Estimates for ideal, clean interfaces

| Crystal | Method | Remark | Work of separation per unit area [J m-2] |
|---|---|---|---|
| Cmcm Ca3VN3(010) on Fddd RuGa2(010) | ML-r2SCAN+rVV10 | - | 1.53 |
| Im-3m Na(110) on R-3m NaHoS2(10-14) | ML-r2SCAN+rVV10 | this method failed a lab check: work of separation | 0.65 |
| FeSi₂(110) covered by Cu₂MgSiSe₄(010) | ML-r2SCAN+rVV10 | - | 1.1 |
| cubic TaN(100) covered by Pd₄S(001) | ML-r2SCAN+rVV10 | - | 2.95 |